Crystal; Method; Remark; Density [g/cm³]
melt-quenched amorphous 53ZnO·31SiO2·16GeO2; ML-r2SCAN+rVV10; a learned potential made the glass; 4.14
a-Ni57Ta19W7P17; ML-r2SCAN; a learned potential made the glass; 11.45
melt-quenched amorphous 57Nb2O5·43Bi2O3; ML-r2SCAN+rVV10; a learned potential made the glass; 6.25
amorphous Ni86Ti9P5; ML-r2SCAN; a learned potential made the glass; 8.40
melt-quenched amorphous 50.7GeO2·25.4Al2O3·23.9La2O3; ML-r2SCAN+rVV10; a learned potential made the glass; 4.75
amorphous Al48Hf34Fe18 oxide; ML-r2SCAN+rVV10; a learned potential made the glass; 6.13
melt-quenched amorphous 63Ga2O3·33Al2O3·4In2O3; ML-r2SCAN+rVV10; a learned potential made the glass; 4.67
melt-quenched amorphous Al0.9Si0.1O0.943N0.404; ML-r2SCAN+rVV10; a learned potential made the glass; 3.09
amorphous Si70B20Hf10 oxide; ML-r2SCAN+rVV10; a learned potential made the glass; 2.73
amorphous Ba62In30Y8 oxide; ML-r2SCAN+rVV10; a learned potential made the glass; 5.73
melt-quenched amorphous Si0.64Al0.36O0.232N1.058; ML-r2SCAN+rVV10; a learned potential made the glass; 3.04
melt-quenched amorphous Co54Ta12B18O16; ML-r2SCAN; a learned potential made the glass; 9.37
melt-quenched amorphous Si0.67Mg0.13Al0.12Ca0.08O1.301N0.286; ML-r2SCAN+rVV10; a learned potential made the glass; 2.67
melt-quenched amorphous 41.2La2O3·47.3CaO·11.5B2O3; ML-r2SCAN+rVV10; a learned potential made the glass; 5.02
melt-quenched amorphous 73SiO2·27MgO; ML-r2SCAN+rVV10; a learned potential made the glass; 2.47
melt-quenched amorphous 76.3ZnO·16.1SiO2·4.8Al2O3·2.7Ga2O3; ML-r2SCAN+rVV10; a learned potential made the glass; 4.68
melt-quenched amorphous 49.6Al2O3·18.5La2O3·31.9HfO2; ML-r2SCAN+rVV10; a learned potential made the glass; 5.35
amorphous Zn52Ga36W12 oxide; ML-r2SCAN+rVV10; a learned potential made the glass; 5.69
melt-quenched amorphous Al0.61Ba0.39O0.639N0.444; ML-r2SCAN+rVV10; a learned potential made the glass; 4.32
melt-quenched amorphous Lu0.68Si0.32O0.712N0.632; ML-r2SCAN+rVV10; a learned potential made the glass; 7.72
a-Ni60Mg11Si29; ML-r2SCAN; a learned potential made the glass; 6.48
melt-quenched amorphous 66.7In2O3·23.3SiO2·10SnO2; ML-r2SCAN+rVV10; a learned potential made the glass; 6.28
amorphous Hf87Al13 oxynitride with 50% N; ML-r2SCAN+rVV10; a learned potential made the glass; 9.46
amorphous Mo70Si30 oxide; ML-r2SCAN+rVV10; a learned potential made the glass; 3.92
melt-quenched amorphous 73.7ZnO·11.7In2O3·14.5WO3; ML-r2SCAN+rVV10; a learned potential made the glass; 6.30
amorphous Al40Zn36Si24 oxynitride with 50% N; ML-r2SCAN+rVV10; a learned potential made the glass; 3.73
amorphous Al82B12W6; ML-r2SCAN; a learned potential made the glass; 4.06
amorphous Ge58Bi42 oxide; ML-r2SCAN+rVV10; a learned potential made the glass; 6.26
amorphous P10S74Hf16; ML-r2SCAN+rVV10; a learned potential made the glass; 3.64
a-Y45Mo31Ti18Zr6; ML-r2SCAN; a learned potential made the glass; 5.82
melt-quenched amorphous 81SiO2·14.9La2O3·4.2B2O3; ML-r2SCAN+rVV10; a learned potential made the glass; 3.45
melt-quenched amorphous 48.8In2O3·34.7SiO2·16.5Ga2O3; ML-r2SCAN+rVV10; a learned potential made the glass; 5.62